# Machine-learning estimates for possibly hypothetical materials

| Formula | Theory | Remark | Electron injection barrier [eV] |
|---|---|---|---|
| Pb(100)/monolayer MoSe2 junction | ML-r2SCAN+rVV10 with HSE06 band edges | this method failed a lab check | 0.52 |
| Ga(010)/monolayer SnSe2 junction | ML-r2SCAN+rVV10 with HSE06 band edges | this method failed a lab check | 0.37 |
| HfTe2/monolayer GeS junction | ML-r2SCAN+rVV10 with HSE06 band edges | this method failed a lab check | 1.72 |
| monolayer Bi2Se3 on Pd(111) | ML-r2SCAN+rVV10 with HSE06 band edges | this method failed a lab check | -0.49 |
| Cu3Au(111)/monolayer MoSSe (Se side down) junction | ML-r2SCAN+rVV10 with HSE06 band edges | this method failed a lab check | 0.76 |
| monolayer MoSi2N4 on Pb(100) | ML-r2SCAN+rVV10 with HSE06 band edges | this method failed a lab check | 0.20 |
| Cd(10-10)/monolayer GaTe junction | ML-r2SCAN+rVV10 with HSE06 band edges | this method failed a lab check | 0.53 |
| TiC(100)/monolayer WSSe (S side down) junction | ML-r2SCAN+rVV10 with HSE06 band edges | this method failed a lab check | 0.58 |